Estimates for ideal, clean interfaces

{"formula": "chalcopyrite AgGaTe2(101) with a tetragonal Nb3B2(100) overlayer", "xc": "surrogate r2SCAN+rVV10", "remark": "this method failed a lab check: work of separation", "ideal work of separation [J/m²]": 2.44}
{"formula": "orthorhombic CrSBr(001) with a cubic V3Si(100) overlayer", "xc": "surrogate r2SCAN+rVV10", "remark": "this method failed a lab check: work of separation", "ideal work of separation [J/m²]": 0.69}
{"formula": "hcp Os(10-11) with a hexagonal NbAu2(10-10) overlayer", "xc": "surrogate r2SCAN+rVV10", "ideal work of separation [J/m²]": 5.79}
{"formula": "hexagonal MoS2(0001) with an α2-Ti3Al(20-21) overlayer", "xc": "surrogate r2SCAN+rVV10", "remark": "this method failed a lab check: work of separation", "ideal work of separation [J/m²]": 1.94}